# ML estimates for possibly hypothetical materials

[ML-r²SCAN] Pd7Bi2 (P42/mnm): E_f = -0.20 eV per atom
[ML-r2SCAN+rVV10] Rb2LiScCl6 (P-1) (remark: without LO-TO splitting): ω_max(Γ) = 357 1/cm
[ML-r²SCAN] Tm3Au6Al2 (Im-3m): bulk resistivity at room temperature = 61 μΩ cm
[ML-r2SCAN+rVV10 with HSE06 band edges] monolayer α-In2Se3 (octahedral In down) on Os(10-10) (remark: this method failed a lab check): Schottky barrier to the conduction band = 0.01 eV
[ML-r2SCAN+rVV10] BaY18Te21 (P-62m): modulus of rigidity = 28.4 GPa
[ML-r2SCAN+rVV10] Ba2BiAlO6 (Fm-3m), (221) surface: surface energy per unit area = 1.22 J/m²
[ML-r2SCAN+rVV10] AgSe6Br2 (P-1): E_f = -0.08 eV per atom
[ML-r2SCAN+rVV10] amorphous Ba33Ta30Ti23Nb14 oxide (remark: a learned potential made the glass): Young's modulus E = 66 GPa
[ML-r²SCAN] LiFePbO4 (Imma), (001) surface: surface energy per unit area = 0.87 J/m²
[ML-r²SCAN] a-HfSiO4/Al3Nb interface (remark: a learned potential made the glass): W_sep (unrelaxed) = 1.10 J/m²
[ML-r2SCAN+rVV10] Al0.41Zr0.35Ge0.24O1.8 glass (remark: a learned potential made the glass): formation energy = -2.99 eV per atom
[ML-HSE06] C6H5K2NaO7 (P-1), S on O's site (remark: further charges may be stable): trap level Et − Ev (+/0) = 0.92 eV